# Output of a DFT surrogate (not simulated directly)

| crystal | symmetry | theory | remark | result |
|---|---|---|---|---|
| Rb6CdHg2I3Br9 | P21/m | ML-r2SCAN+rVV10 | - | hole mass 3.3 m_e |
| Al₀.₃₁₂₅Ga₀.₆₈₇₅Sb–MgSe₀.₉₃₇₅Te₀.₀₆₂₅ heterointerface, strained to GaSb (110) | - | ML-HSE06 + SOC | this method failed a lab check | electron barrier from the first layer into the second -0.17 eV |
| Ta₃PtN(011) slab | Cmcm | ML-RPBE | - | adsorption energy of C by RPBE 1.00 eV |
| V₉O₄N₇(112̄0) slab | P3̄m1 | ML-r2SCAN meta-GGA | - | surface energy 2.37 J/m² |
| Ni₃Rh₂Ir₂ | C2/m | ML-r2SCAN meta-GGA | - | bulk modulus 268 GPa |
| Ni₃C (011̄2) [R3̄c] on Cu₂GeSe₃ (010) [Cc] | - | ML-r2SCAN+rVV10 | this method failed a lab check | work of separation 2.54 J/m² |
| Ba₃Y₂Si₃O₁₂(110) slab | Ia3̄d | ML-r2SCAN meta-GGA | - | ionization energy 4.39 eV |
| Ni3Ti on amorphous HfO2 | - | ML-r2SCAN meta-GGA | a learned potential made the glass | unrelaxed work of separation 2.74 J/m² |